Estimates from a network trained on simulations for real and hypothetical materials

We ran ML-r2SCAN on CaCuPd7Se5 (P-1) and found that its imaginary part of the dielectric constant at a wavelength of 633 nm is 14.7.
We ran ML-r2SCAN on Ga1 Pd2 Te1 (P6_3/mmc, no. 194) and found that its imaginary part of the dielectric constant at a wavelength of 633 nm is 15.6.
We ran ML-r2SCAN on Co2PdSn4 (Fd-3m) and found that its imaginary part of the dielectric constant at a wavelength of 633 nm is 20.8.
We ran ML-r2SCAN on Ga3 Ge2 Ir1 Y3 (P-62m, no. 189) and found that its imaginary part of the dielectric constant at a wavelength of 633 nm is 20.9.
When Al1 Cu1 Ga2 La2 Mg4 (P-31m, no. 162) is calculated with ML-r2SCAN, the imaginary part of the dielectric constant at a wavelength of 633 nm is 22.5.
We ran ML-r2SCAN on Ca2 Mg1 Sn1 Zn1 (P4/mmm, no. 123) and found that its imaginary part of the dielectric constant at a wavelength of 633 nm is 20.0.
When Cu6 Mo1 Pd1 (P4/mmm, no. 123) is calculated with ML-r2SCAN, the imaginary part of the dielectric constant at a wavelength of 633 nm is 28.4.
We ran ML-r2SCAN on As1 Hf1 P1 Sc1 (P6_3/mmc, no. 194) and found that its imaginary part of the dielectric constant at a wavelength of 633 nm is 12.3.
When ScHf4C5 (R-3m) is calculated with ML-r2SCAN, the imaginary part of the dielectric constant at a wavelength of 633 nm is 13.2.
When Cu3 Ir7 Mg7 O44 Pd14 (Cmmm, no. 65) is calculated with ML-r2SCAN, the imaginary part of the dielectric constant at a wavelength of 633 nm is 7.4.
When Al2 Ca1 Ir4 Sc1 (P-31m, no. 162) is calculated with ML-r2SCAN, the imaginary part of the dielectric constant at a wavelength of 633 nm is 18.0.
When Pd1 Rh4 Sb3 Y2 (P-4m2, no. 115) is calculated with ML-r2SCAN, the imaginary part of the dielectric constant at a wavelength of 633 nm is 16.2.
We ran ML-r2SCAN on NiZn2Ge2 (C2/m) and found that its imaginary part of the dielectric constant at a wavelength of 633 nm is 30.2.
We ran ML-r2SCAN on Hg1 Mg1 Sc1 Sn1 (Pmmm, no. 47) and found that its imaginary part of the dielectric constant at a wavelength of 633 nm is 26.6.
When Al3 Ga10 Mg5 Rh3 Ti3 (R-3m, no. 166) is calculated with ML-r2SCAN, the imaginary part of the dielectric constant at a wavelength of 633 nm is 24.3.
We ran ML-r2SCAN on Co2 Rh1 Ta2 (P4/mbm, no. 127) and found that its imaginary part of the dielectric constant at a wavelength of 633 nm is 23.9.
We ran ML-r2SCAN on Hf2 N1 Pb2 (P-3m1, no. 164) and found that its imaginary part of the dielectric constant at a wavelength of 633 nm is 20.0.
When B4 Co4 La1 (I4_1/acd, no. 142) is calculated with ML-r2SCAN, the imaginary part of the dielectric constant at a wavelength of 633 nm is 24.2.
We ran ML-r2SCAN+rVV10 on As1 Bi9 In3 P2 Y3 (C222, no. 21) and found that its imaginary part of the dielectric constant at a wavelength of 633 nm is 24.0.
When Si2 Sn2 Zr5 (Pmmn, no. 59) is calculated with ML-r2SCAN, the imaginary part of the dielectric constant at a wavelength of 633 nm is 18.8.
We ran ML-r2SCAN on Be8 Nb3 V1 (P6/mmm, no. 191) and found that its imaginary part of the dielectric constant at a wavelength of 633 nm is 23.7.
When As5 Hf5 Mn4 P2 Sb1 (P-3, no. 147) is calculated with ML-r2SCAN, the imaginary part of the dielectric constant at a wavelength of 633 nm is 17.9.
When Co1 Hf12 V1 (Amm2, no. 38) is calculated with ML-r2SCAN, the imaginary part of the dielectric constant at a wavelength of 633 nm is 23.1.
We ran ML-r2SCAN on Ca7 Y1 (Pnma, no. 62) and found that its imaginary part of the dielectric constant at a wavelength of 633 nm is 5.6.
When Co2 Si2 Y1 (P4/nmm, no. 129) is calculated with ML-r2SCAN, the imaginary part of the dielectric constant at a wavelength of 633 nm is 14.0.
When Ge1 Pd3 Ti2 (Cmmm, no. 65) is calculated with ML-r2SCAN, the imaginary part of the dielectric constant at a wavelength of 633 nm is 20.6.
When Dy1 Ge1 Pt1 (Pnma, no. 62) is calculated with ML-r2SCAN, the imaginary part of the dielectric constant at a wavelength of 633 nm is 13.7.
We ran ML-r2SCAN on Ag2 Au3 (I4/mmm, no. 139) and found that its imaginary part of the dielectric constant at a wavelength of 633 nm is 2.1.
We ran ML-r2SCAN on Ce1 N4 Nb1 V2 (P2/m, no. 10) and found that its imaginary part of the dielectric constant at a wavelength of 633 nm is 17.5.
When Cu2 Ni2 Zn1 (C2/m, no. 12) is calculated with ML-r2SCAN, the imaginary part of the dielectric constant at a wavelength of 633 nm is 17.3.
When Na1 Pt5 Si1 (P4/mmm, no. 123) is calculated with ML-r2SCAN, the imaginary part of the dielectric constant at a wavelength of 633 nm is 21.5.
We ran ML-r2SCAN on Ag2 Mg1 Sr1 (R-3m, no. 166) and found that its imaginary part of the dielectric constant at a wavelength of 633 nm is 6.0.